Estimated by a model fitted to DFT

{"compound": "sapphire (Al2O3)", "system": "Sn_Al-Cu_i pair", "method": "estimated HSE06", "binding energy of the complex formed via Sn_Al(-1) + Cu_i(+1) → Sn_Al–Cu_i(0) [eV]": 1.14}
{"compound": "Si", "space_group": "Fd-3m", "system": "mobile interstitial Pt in charge state +1, diamond-cubic", "method": "ML-predicted HSE06", "energy barrier for diffusion (excluding formation) [eV]": 0.42}
{"compound": "BeO", "space_group": "P63mc", "system": "S hopping via vacancies, wurtzite, on O's site, paired with a vacancy of O, charge 0", "method": "surrogate r2SCAN", "long-range migration barrier [eV]": 5.13}
{"compound": "β-Ga2O3", "system": "Hf_Ga-C_i complex", "method": "surrogate HSE06", "binding energy of the pair in charge state +1 [eV]": 0.21}
{"compound": "germanium", "system": "bismuth substituting for germanium paired with a N_Ge substitution", "method": "surrogate HSE06", "binding energy, neutral complex from neutral partners [eV]": 1.69}
{"compound": "zinc-blende InP", "system": "one Ga atom in place of a host P atom and the S-on-P substitution on neighbouring sites", "method": "ML-HSE06", "remark": "shallow levels aren't counted", "ε(+1/0) measured down from the conduction band edge [eV]": 0.76}
{"compound": "4H-SiC", "space_group": "P63mc", "system": "S_C-S_C pair", "method": "surrogate HSE06", "remark": "shallow levels aren't counted", "transition level above valence band (+1/0) [eV]": 2.82}
{"compound": "2H-WS2", "space_group": "P63/mmc", "system": "extra, interstitial Be atom next to an extra, interstitial Cl atom", "method": "estimated HSE06", "remark": "shallow levels aren't counted", "+1/0 thermodynamic level below the CBM [eV]": 0.29}
{"compound": "rock-salt MgO", "system": "P_Mg–V_Mg pair, q = -1", "method": "estimated r2SCAN", "kinetic barrier to long-range diffusion [eV]": 2.64}
{"compound": "monoclinic ZrO2", "system": "vanadium interstitial neighboring Ca incorporated on the Zr sublattice", "method": "ML-DFT-HSE06", "remark": "shallow levels aren't counted", "charge-state transition level (+3/+1) referenced to the VBM [eV]": 0.61}
{"compound": "α-quartz SiO2", "system": "substitutional Y on the Si sublattice beside As on the Si site", "method": "ML-estimated HSE06", "remark": "shallow levels aren't counted", "transition level for +2/+1 relative to the VBM [eV]": 0.18}
{"compound": "hexagonal La2O3", "system": "Sn_La-Co_i pair", "method": "ML-estimated HSE06", "remark": "shallow levels aren't counted", "energy of the +2/0 transition above the valence band top [eV]": 3.44}
{"compound": "rutile GeO2", "system": "Se on O's site next to Te on O's site", "method": "estimated HSE06", "binding energy (positive if they attract) (Se_O(+2) + Te_O(+2) → Se_O–Te_O(+4)) [eV]": 0.78}
{"compound": "baddeleyite-type HfO2", "system": "defect pair of Si incorporated on the Hf sublattice and a vanadium interstitial", "method": "ML-predicted hybrid DFT (HSE06)", "E_bind for neutral defects (isolated defects minus complex) [eV]": 1.4}
{"compound": "wurtzite GaN", "system": "nearest-neighbor pair of the gallium vacancy and yttrium substituting for gallium", "method": "estimated HSE06", "binding energy (attraction positive) for Y_Ga(0) + v_Ga(+1) → Y_Ga–v_Ga(+1) [eV]": 0.46}
{"compound": "tetragonal SrTiO3", "system": "complex of the Ca-on-Ti substitution and the Si-on-O substitution at nearest-neighbour separation", "method": "ML-predicted HSE06", "pair binding energy (Ca_Ti(-2) + Si_O(-2) → Ca_Ti–Si_O(-4)) [eV]": -0.41}
{"compound": "rutile TiO2", "system": "O vacancy with one Te atom in place of a host O atom as its nearest neighbour", "method": "ML-predicted HSE06", "remark": "shallow levels aren't counted", "ε(+6/+4) measured down from the conduction band edge [eV]": 2.47}
{"compound": "orthorhombic Si2N2O", "system": "interstitial B atom in the 0 charge state", "method": "ML-estimated r2SCAN", "kinetic barrier to long-range diffusion [eV]": 1.85}
{"compound": "rutile SnO2", "space_group": "P42/mnm", "system": "nearest-neighbor pair of substitutional C on the Sn sublattice and C substituting for O", "method": "ML-estimated HSE06", "binding energy (positive if they attract) (C_O(+2) + C_Sn(0) → C_O–C_Sn(+2)) [eV]": 3.34}
{"compound": "BN", "space_group": "P63/mmc", "system": "-2 state of vacancy-mediated Se_N (V_N partner), hexagonal", "method": "ML-estimated HSE06", "rate-limiting migration barrier [eV]": 5.83}
{"compound": "crystalline InGaZnO4, with Ga and Zn ordered in rows", "system": "one O atom in an interstitial position in the first coordination shell of a single S atom replacing O", "method": "ML-estimated HSE06", "stabilization energy of the pair in S_O(+2) + O_i(0) → S_O–O_i(+2) [eV]": 1.45}
{"compound": "diamond (C)", "system": "interstitial H as a nearest neighbour of an extra Cr atom between lattice sites", "method": "surrogate HSE06", "binding energy associated with Cr_i(+1) + H_i(0) → Cr_i–H_i(+1) [eV]": 2.9}
{"compound": "hafnon, HfSiO4", "system": "Y on Si's site next to a vacancy of O", "method": "surrogate HSE06", "remark": "shallow levels aren't counted", "transition level above valence band (+1/0) [eV]": 4.3}
{"compound": "AlAs", "space_group": "F-43m", "system": "vacancy-mediated Ta diffusion, zinc-blende, on Al's site, paired with a vacancy of Al, charge -1", "method": "ML-estimated r2SCAN", "migration barrier [eV]": 2.12}